Machine-learning estimates for materials that may not exist.

When CaNiSe3 (C2/c, No. 15) is calculated with ML-r²SCAN+U shifted to the HSE06 gap, the refractive-index anisotropy at 589 nm is 1.11.
When CsK3Br4 (Cmmm, No. 65) is calculated with ML-r²SCAN+rVV10 shifted to the HSE06 gap, the refractive-index anisotropy at 589 nm is 0.0012.
We ran ML-r²SCAN+rVV10 shifted to the HSE06 gap on TlCa2Br5 (I4/mcm, No. 140) and found that its refractive-index anisotropy at 589 nm is 0.0230.
We ran ML-r²SCAN shifted to the HSE06 gap on TlZrSe2F (P-1, No. 2) and found that its refractive-index anisotropy at 589 nm is 0.86.
We ran ML-r²SCAN shifted to the HSE06 gap on HgPF5 (P2_1/c, No. 14) and found that its refractive-index anisotropy at 589 nm is 0.230.
We ran ML-r²SCAN shifted to the HSE06 gap on K3Na3Mn4Cr2Se12 (P-3, No. 147) and found that its refractive-index anisotropy at 589 nm is 0.51.
When SrMgS2 (P4/mmm, No. 123) is calculated with ML-r²SCAN shifted to the HSE06 gap, the refractive-index anisotropy at 589 nm is 0.0148.
When CaPtS2 (Cmcm, No. 63) is calculated with ML-r²SCAN+rVV10 shifted to the HSE06 gap, the refractive-index anisotropy at 589 nm is 0.94.
When AmVO3 (C2/c) is calculated with ML-r²SCAN+U shifted to the HSE06 gap, the refractive-index anisotropy at 589 nm is 0.47.
When AgGdSeS (P31m) is calculated with ML-r²SCAN shifted to the HSE06 gap, the refractive-index anisotropy at 589 nm is 0.054.
We ran ML-r²SCAN+rVV10 shifted to the HSE06 gap on Rb2CsCl3 (Immm, No. 71) and found that its refractive-index anisotropy at 589 nm is 0.0017.
When Ca2Sc2O5 (Ima2, No. 46) is calculated with ML-r²SCAN+U shifted to the HSE06 gap, the refractive-index anisotropy at 589 nm is 0.0243.
When LiAg2USe4 (P2/m) is calculated with ML-r²SCAN shifted to the HSE06 gap, the refractive-index anisotropy at 589 nm is 0.65.
When AcSBr (P2_1/c, No. 14) is calculated with ML-r²SCAN+rVV10 shifted to the HSE06 gap, the refractive-index anisotropy at 589 nm is 0.072.
We ran ML-r²SCAN+rVV10 shifted to the HSE06 gap on C14H12O2Se (C2/c, No. 15) and found that its refractive-index anisotropy at 589 nm is 0.29.
When Sb18H30Ag6N4O18S2 (P-1, No. 2) is calculated with ML-r²SCAN+rVV10 shifted to the HSE06 gap, the refractive-index anisotropy at 589 nm is 0.158.